Neural-network predictions for known or invented materials (not calculations).

When AlOF [Pbca] is calculated with ML-r²SCAN, the elastic shear modulus is 92 GPa.

We ran an ML model of the study of adsorption in HSE06 (starting from r2SCAN's structures) on the (100) face of Ca2HfO4 [P4_2/ncm] and found that its ΔE_H* (HSE06) is 0.89 eV.

We ran ML-r2SCAN+rVV10 on amorphous Al57Sc29La14 oxide (remark: a learned potential made the glass) and found that its elastic modulus (E) is 124 GPa.

We ran ML-r2SCAN+rVV10 with HSE06 band edges on ML GeS in contact with Ru(10-10) (remark: this method failed a lab check) and found that its φ_Bn is 0.69 eV.

When Ca5Pd4Au [R3m] is calculated with ML-r²SCAN, the bulk modulus K is 54 GPa.

We ran ML-HSE06 + SOC on In0.75Ga0.25As/CdSe on CdSe(110) (remark: this method failed a lab check) and found that its CBO (CdSe relative to In0.75Ga0.25As) is 0.37 eV.

When amorphous Si83Ta17 oxide is calculated with an ML model of a learned potential, the dens. is 3.02 g cm⁻³.

When LiBCl4 [P-42c] is calculated with ML-r2SCAN+rVV10, the estimated energy gap is 6.37 eV.

When Sc2MgIn5 [Amm2] is calculated with ML-r²SCAN, the bulk modulus K is 64 GPa.

We ran ML-GW (G₀W₀@r2SCAN) on Sn3Pd8 [Ia-3d] and found that its estimated energy gap is 0.42 eV.

We ran ML-r²SCAN on Ra3Mo2O6P2 [R-3m] and found that its effective mass (holes) is 1.42 mₑ.

When the Bi self-interstitial (Bi_i) in AgBiSe2 (silver bismuth selenide) [R-3m] (at the allowed chemical potentials that minimize its formation energy) is calculated with ML-r2SCAN with HSE06 band edges (remark: further charges may be stable), the midgap formation energy is 1.68 eV.